Estimates, from a fitted model

# ML-estimated bulk modulus K [GPa]; ML-estimated thermal conductivity k [W/(m K)]
Al0.52Fe0.48PO4 (C2221), 48.4, 4.5
CoC2, 259, 37
Zr2S, 129, 14
PtHfS3, 52, 7.0
TlPr, 51, 15
Pd20Na3, 153, 49
Mg2.96Nb2Fe0.04O8, 149, 3.3
Ce2Ge15Pt3, 99, 11
Li3Ge2AsIrO9, 80, 2.3
Tl2Se3, 22.2, 0.54
FeNiRuRe (#194), 269, 29
BiFeTe2Br2, 20.1, 0.76
Zr0.08Ta0.92, 187, 31
Tl0.95K0.05Cl (Pm-3m), 22.5, 0.48
Sc0.53Zr0.47F3.4, 60, 5.3
TiSc4Sr2S10, 71, 1.4
La0.01Ca0.99Ir2Al8, 109, 19
IrN, 335, 80
AgScS2 (#160), 68, 1.4
RhMo3N (#221), 306, 18
Cr2BeSe4, 77, 3.6
CsNi, 12.6, 3.1
PbBi0.95Eu0.05O2I (#139), 40.5, 0.72
Ni3Ir, 230, 63